Output of a DFT surrogate for materials that may not exist (not simulated directly):

crystal & symmetry & method & formation enthalpy [eV/atom] \\
\hline
La$_{12}$In$_{44}$CuNi$_3$ & P4/mmm & ML-DFT-r2SCAN & -0.50 \\
Sr$_5$Zr$_{10}$Co$_4$Pt$_6$ & Cmmm & ML-DFT-r2SCAN & -0.57 \\
Pt6AgAu & P4/mmm & ML-DFT-r2SCAN & 0.01 \\
ErAgW$_2$Se$_8$ & C2/m & ML-DFT-r2SCAN & -0.68 \\
Ca2La3Hg3Te2Pd5 & P-62m & ML-DFT-r2SCAN & -0.95 \\
CaGa3Ag4PdCl4 & Cmmm & ML-DFT-r2SCAN & -0.85 \\
MgCaBr4 & P2/m & ML-r2SCAN+U+rVV10 & -1.98 \\
SrBi2PF13 & P4322 & ML-DFT-r2SCAN & -2.98 \\
Al$_3$BC$_3$ & P-3c1 & ML-DFT-r2SCAN & -0.17 \\
ordered InSbTe$_{0.5}$Se$_{4.5}$Pb$_2$ & P1 & ML-r2SCAN+rVV10 & -0.52 \\
Ti$_2$RuCoSb$_2$ & C2/m & ML-DFT-r2SCAN & -0.50 \\
RbSn$_2$AlSe$_4$ & I222 & ML-r2SCAN+rVV10 & -0.82 \\
La$_2$ScAg$_9$Se$_9$ & R-3 & ML-rev-vdW-DF2 & -0.73 \\
Sm$_4$Pd$_{10}$In$_{21}$ & C2/m & ML-DFT-PBEsol & -0.58 \\
Ca8Zn & Fm-3m & ML-DFT-r2SCAN & 0.00 \\
V$_2$AgAtO$_6$ & R-3 & ML-DFT-r2SCAN & -1.68 \\
Si$_4$RhCu$_3$ & R-3m & ML-DFT-r2SCAN & -0.10 \\
MgBi$_4$Cl$_2$ & P31c & ML-r2SCAN+rVV10 & -0.73 \\
LaLiS$_2$ & P6$_3$/mmc & ML-DFT-HSE06 & -1.99 \\
MgGa2H8 & P-3m1 & ML-r2SCAN+rVV10 & -0.04 \\
Cu$_2$InTiSe$_4$ & I-42m & ML-DFT-r2SCAN & -0.63 \\
Sr2BaPt3Sb4 & P-4m2 & ML-DFT-r2SCAN & -0.96 \\
SrAgSe2 & P4/nmm & ML-r2SCAN+rVV10 & -1.22 \\
La$_3$Pt$_4$Al$_7$ & C2/m & ML-DFT-r2SCAN & -0.99 \\